ML estimates for real and hypothetical materials (not first-principles results).

At the ML-r²SCAN level, the (001) surface of Hg<sub>2</sub>CeO<sub>4</sub> [P2<sub>1</sub>/c] shows an E<sub>ads</sub>(H) from r2SCAN of -0.74 eV.
According to ML-r2SCAN+U, Sr3FeO4 [C2/m] has a shear modulus G of 52 GPa.
At the ML-r²SCAN level, HfNbSi [Pnma] shows a predicted band-gap energy of 0.00 eV.
At the ML-r²SCAN level, Sr3Ta6Ge4O26 [P-62m] shows an ε<sub>s</sub> of 45.5.
According to ML-r²SCAN, Sr<sub>3</sub>Al<sub>2</sub>ZrO<sub>8</sub> [R-3c] has a m<sub>h</sub>* of 3.7 m_e.
According to ML-r2SCAN with hybrid band edges, the Si/a-Sm<sub>0.8</sub>Nb<sub>0.2</sub>O<sub>1.7</sub> interface (remark: a learned potential made the glass; this method failed a lab check; 4f levels left out) has a conduction-edge offset (insulator minus the semiconductor) of 1.38 eV.
At the ML-r2SCAN, quasi-harmonic to first order level, NaGe<sub>3</sub>N<sub>4</sub> [Pm] shows an average linear CTE at room temperature (r2SCAN) of 6.4 ppm/°C.
At the ML-PBE0 level, C on O's site in La2O3 [P-3m1] (remark: further charges may be stable) shows a trap level E<sub>t</sub> − E<sub>v</sub> (−/0) of 3.26 eV.
At the ML-r²SCAN level, the (01-11) surface of Ni<sub>2</sub>Ir<sub>3</sub> [P-3m1] shows an electron work function of 5.22 eV.
At the ML-r2SCAN with HSE06 band edges level, C vacancy in ThSiC2 [Cmce] (remark: further charges may be stable) shows a trap level E<sub>t</sub> − E<sub>v</sub> (−/0) of 1.27 eV.
According to an ML model of the study of a defect (r2SCAN, against HSE06's band edges), Ga on Si's site in KSi2P3 [C2/c] (remark: further charges may be stable) has a defect formation energy E<sub>f</sub> (E<sub>F</sub> at midgap, most favorable chemical potentials) of 0.55 eV.
At the ML-r2SCAN+rVV10 level, K<sub>3</sub>LiMgCl<sub>6</sub> [R-3c] shows a shear modulus G of 14.4 GPa.